A machine-learned model estimated all of the following values to approximate the stated functional; they are not calculations or measurements. Some random noise has been added.

Note on the CoAl(110)-on-TaN(11-20) (ε-TaN structure) interface carrying 14.0 atoms of F per square nanometre (remark: not checked against measurements): relaxed separation work (lower of the values for leaving the impurity on the film or on the substrate) with ML-estimated r2SCAN is 0.1 J/m².
Next is Pt3Sn(111) deposited over 7.6e14 Cl atoms per square centimetre on PbO(001) (litharge structure) (remark: this method failed a lab check: a work of adhesion's change between two substrates), where ML-estimated r2SCAN+rVV10 puts the work of adhesion (energy per area to part the interface into relaxed surfaces, leaving the impurity where the energy is lower) at about 0.64 J/m².
The value we adopt for the ML-estimated r2SCAN interfacial segregation energy of one Pt atom in an interstitial position at the interface between amorphous TiZrO4 and Ge(001) (remark: an idealized interface; a learned potential made the glass) is about -1.8 eV.
In ML-estimated HSE06, the pair binding energy associated with C occupying one O site and the F-on-O substitution on neighbouring sites in rutile TiO2 (remark: all defects neutral) is about 1.08 eV.
Result for litharge-type SnO with the Fe_i defect sitting right next to one P atom in place of a host Sn atom (remark: all defects neutral), ML-estimated HSE06 level, pairwise binding energy: 1.36 eV.
The ML-estimated HSE06 number for the defect-pair binding energy of a defect pair in zinc-blende GaSb with Pt at an interstitial site next to the Bi_Sb substitutional defect (remark: all defects neutral) is 0.2 eV.
Entry for the interface between Al(111) and antifluorite-type Li2O(111) containing H at a dose of 4.8e14 cm^-2 (remark: not checked against measurements): ML-estimated r2SCAN work of separation = 0.6 J/m2.
If ML-estimated r2SCAN+rVV10 is used for the Ca(111)/C-ended WC(0001) (tungsten carbide structure) interface with B at a dose of 4.2e14 cm^-2 (remark: this method has passed no lab check, and failed one on pairs that react), the resulting work of separation after relaxation is about 3.38 J/m2.
